Values estimated by a neural network for possibly hypothetical materials (not simulated directly).

Compound  Theory  Remark  Ideal work of separation with unrelaxed surfaces [J/m²]
crystalline Zr3MoC4 in contact with amorphous Al2O3  ML-r²SCAN  a learned potential made the glass  1.41
crystalline WTaN2 in contact with amorphous Al2O3, with 7 O/nm² at the interface  ML-r²SCAN  a learned potential made the glass  3.60
SrZr in contact with amorphous ZrO2  ML-r²SCAN  a learned potential made the glass  3.15
Nb3La in contact with amorphous HfO2  ML-r²SCAN  a learned potential made the glass  2.66
IrPd in contact with amorphous HfO2  ML-r²SCAN  a learned potential made the glass  1.34
Ta3Cu on amorphous HfO2  ML-r²SCAN  a learned potential made the glass  2.85
Ni3Ru in contact with amorphous SiO2  ML-r²SCAN  a learned potential made the glass  0.82
Ir3Sc in contact with amorphous HfO2  ML-r²SCAN  a learned potential made the glass  3.38
Pt3Re in contact with amorphous ZrO2  ML-r²SCAN  a learned potential made the glass  1.72
Nb3Ga in contact with amorphous ZrO2  ML-r²SCAN  a learned potential made the glass  2.36
crystalline Fe on amorphous HfO2  ML-r²SCAN  a learned potential made the glass  2.09
crystalline Pt3Tc in contact with amorphous HfO2  ML-r²SCAN  a learned potential made the glass  1.82
largely disordered Zr in contact with amorphous Al2O3  ML-r²SCAN  a learned potential made the glass  4.06
Mg3Rh in contact with amorphous SiO2  ML-r²SCAN  a learned potential made the glass  1.20
crystalline NbZrC2 in contact with amorphous HfO2, with 4.5 O/nm² at the interface  ML-r²SCAN  a learned potential made the glass  3.19
WIn on amorphous ZrO2 with 4.5 O/nm² between them  ML-r²SCAN  a learned potential made the glass  2.18
largely disordered La in contact with amorphous ZrO2, with 7 O/nm² at the interface  ML-r²SCAN  a learned potential made the glass  4.26
crystalline V3LaN4 in contact with amorphous HfO2, with 7 O/nm² at the interface  ML-r²SCAN  a learned potential made the glass  3.68
Ga3Zr in contact with amorphous ZrO2, with 7 O/nm² at the interface  ML-r²SCAN  a learned potential made the glass  3.27
crystalline Ti3RuSb4 in contact with amorphous HfO2  ML-r²SCAN  a learned potential made the glass  1.37
crystalline Mo3YN4 in contact with amorphous SiO2  ML-r²SCAN  a learned potential made the glass  1.27
crystalline Mo3Ta in contact with amorphous Al2O3  ML-r²SCAN  a learned potential made the glass  2.44
crystalline NbOsC2 in contact with amorphous HfO2  ML-r²SCAN  a learned potential made the glass  1.60
InIr in contact with amorphous Al2O3, with 7 O/nm² at the interface  ML-r²SCAN  a learned potential made the glass  2.29